Estimates, from a fitted model

# ML-estimated bulk modulus [gigapascals]; ML-estimated formation enthalpy [eV per atom]; ML-estimated thermal conductivity λ [W/(m K)]
BaCo2O4 = 100, -1.9, 3.9
MgBa4Ge2N6 = 80, -0.78, 1.7
Cd2Yb = 48, -0.35, 30
CoP2O4 (P42/mbc, tetragonal) = 57, -1.9, 3.7
LaGaSe3 = 57, -1.5, 0.9
NdCoIn5 = 74, -0.34, 44
Bi2Zn3 = 46, -0.02, 1.8
Zn2Mo3N = 230, -0.22, 9
Fe(AsO3)3 = 64, -1.5, 5.2
FeNi4Si3 = 190, -0.46, 11
Pd0.2Al0.8Ir5 = 320, -0.25, 47
YBrO (Pmmn, orthorhombic) = 39, -3.3, 3.8
NiRh6Sb2 (P-62m, hexagonal) = 200, -0.32, 16
Mg2CuKF7 = 68, -3.2, 2.8
OsP2O5 = 49, -1.9, 7.2
SmEuFeHO4 = 100, -2.6, 2.3